Surrogate-model predictions

Pnma Mg2SiO4(101) on I4/mmm Ba2ZnN2(001) / ML-estimated r2SCAN+rVV10 / W_sep: 1.7 J/m^2